Estimates from a network trained on simulations (not calculations)

ML-r2SCAN run on Cu2WS7 [No. 4] (remark: without LO-TO splitting) finished: maximum zone-center phonon frequency (no LO-TO splitting) = 537 cm-1
ML-r2SCAN run on V5Cd3 [No. 193] (remark: without LO-TO splitting) finished: maximum zone-center phonon frequency (no LO-TO splitting) = 287 cm-1
ML-r2SCAN+rVV10 run on BiO2 [C2/m] (remark: without LO-TO splitting) finished: maximum zone-center phonon frequency (no LO-TO splitting) = 666 cm-1
ML-r2SCAN+U run on BaY2O4 [Pnma] (remark: without LO-TO splitting) finished: maximum zone-center phonon frequency (no LO-TO splitting) = 580 cm-1
ML-r2SCAN+U run on RbGd3MgW2O12 [No. 2] (remark: without LO-TO splitting) finished: maximum zone-center phonon frequency (no LO-TO splitting) = 874 cm-1
ML-r2SCANh run on monoclinic rubidium molybdate (remark: without LO-TO splitting) finished: maximum zone-center phonon frequency (no LO-TO splitting) = 921 cm-1
ML-r2SCAN+U run on CoGaAsO6 [No. 163] (remark: without LO-TO splitting) finished: maximum zone-center phonon frequency (no LO-TO splitting) = 719 cm-1
ML-r2SCAN run on Ni2Co21B6 [No. 225] (remark: without LO-TO splitting) finished: maximum zone-center phonon frequency (no LO-TO splitting) = 574 cm-1
ML-r2SCAN+rVV10 run on Sr6HfZr2Se6O6 [No. 10] (remark: without LO-TO splitting) finished: maximum zone-center phonon frequency (no LO-TO splitting) = 723 cm-1
ML-r2SCAN+U run on RaFeTeO6 [P312] (remark: without LO-TO splitting) finished: maximum zone-center phonon frequency (no LO-TO splitting) = 684 cm-1
ML-r2SCAN+rVV10 run on ScSbTe3 [No. 62] (remark: without LO-TO splitting) finished: maximum zone-center phonon frequency (no LO-TO splitting) = 245 cm-1
ML-r2SCAN run on Ca2TiRuO6 [No. 87] (remark: without LO-TO splitting) finished: maximum zone-center phonon frequency (no LO-TO splitting) = 777 cm-1